Approximate values from a learned model for materials that may not exist (not simulated directly).

GaSnWO6 (P42nm)
functional: ML-r²SCAN+U
elastic tensor component C11: 309 GPa

Ni₂Au₃Ge (No. 227)
functional: ML-r2SCAN
Poisson ratio: 0.433

YAlSnF₁₀ (No. 14)
functional: ML-r2SCAN
band strength A of the most intense IR absorption: 535 km/mol

Sn₂HgSiTe₃S (No. 8)
functional: ML-r²SCAN+rVV10
maximum phonon frequency: 475 1/cm